Machine-learning estimates, not calculations

Q: What does estimated r²SCAN+rVV10 give for cubic ZnS(111)A/rhombohedral Bi$_{2}$Te$_{2}$S(0001)?
A: The work of separation W$_{sep}$ is 0.22 J/m2.

Q: What does estimated r²SCAN+rVV10 give for hexagonal Hf$_{5}$Ge$_{3}$(10$\bar{1}$0)/rhombohedral KErTe$_{2}$(10$\bar{1}$4) (remark: this method failed a lab check: work of separation)?
A: The work of separation W$_{sep}$ is 1.56 J/m2.

Q: What does estimated r²SCAN+rVV10 give for fcc Al(110)/body-centered tetragonal In(101)?
A: The work of separation W$_{sep}$ is 1.26 J/m2.

Q: What does estimated r²SCAN+rVV10 give for monoclinic MoO$_{2}$(100)/rhombohedral NaNO$_{3}$(0001) (remark: this method failed a lab check: work of separation)?
A: The work of separation W$_{sep}$ is 0.91 J/m2.